Calculated results with some random noise added

ferroelectric orthorhombic HfO2, Mg_Hf-Si_Hf complex by approximate HSE06 (remark: the host may rearrange around Mg_Hf–Si_Hf(0); the host may rearrange around Mg_Hf(0)) => binding energy with pair and constituents neutral 1.77 eV
wurtzite GaN, Mg_Ga-V_Ga pair by approximate HSE06 (remark: Mg_Ga–v_Ga can rearrange into a lower defect) => transition level above valence band (-1/-2) 1.49 eV